Estimated by a model fitted to DFT

According to ML-predicted HSE, interstitial Na neighboring interstitial N in baddeleyite-type HfO₂ has an association energy for (Nᵢ–Naᵢ)⁰ formed from Nᵢ⁻¹ + Naᵢ⁺¹ (> 0 is attractive) of 0.59 eV.

At the ML-HSE level, interstitial Be neighboring Al-site Cu in alpha-Al₂O₃ (space group R3̄c) shows an association energy for (Cu_Al–Beᵢ)⁰ formed from Cu_Al⁻² + Beᵢ⁺² (> 0 is attractive) of 2.95 eV.

According to ML-predicted HSE, Zr-site Sr neighboring Zr-site Lu in monoclinic ZrO₂ has an association energy for (Lu_Zr–Sr_Zr)⁻³ formed from Lu_Zr⁻¹ + Sr_Zr⁻² (> 0 is attractive) of -0.3 eV.

According to ML-predicted HSE, interstitial Cl neighboring Si-site Fe in 4H-SiC has an association energy for EF at midgap (> 0 is attractive) of 1.4 eV.